Calculated results with some random noise added

Interstitial F with Pt occupying one Si site as its nearest neighbour in silicon was studied in approximate HSE06 (remark: at or just beyond a band edge in HSE06), where its -1/-2 thermodynamic level below the CBM equals 0.55 eV.